ML estimates for possibly hypothetical materials (not simulated directly)

With ML-r2SCAN shifted to the HSE06 gap, we obtain for MgGd2BaO5 (Pnma, no. 62) an ideal solar conversion efficiency of a 0.5 micron thick PV cell without phonon-assisted absorption of 0.0 %.
Calculations on ordered Ba0.75Sr2.25NaSbO6 (R-3, no. 148) with ML-r2SCAN shifted to the HSE06 gap yield an ideal solar conversion efficiency of a 0.5 micron thick PV cell without phonon-assisted absorption of 0.0 %.
Calculations on CdC5ONH5Br2 (C2/c, no. 15) with ML-r2SCAN+rVV10 shifted to the HSE06 gap yield an ideal solar conversion efficiency of a 0.5 micron thick PV cell without phonon-assisted absorption of 0.0 %.
Calculations on ZrKFr2OF5 (I4mm, no. 107) with ML-r2SCAN shifted to the HSE06 gap yield an ideal solar conversion efficiency of a 0.5 micron thick PV cell without phonon-assisted absorption of 0.0 %.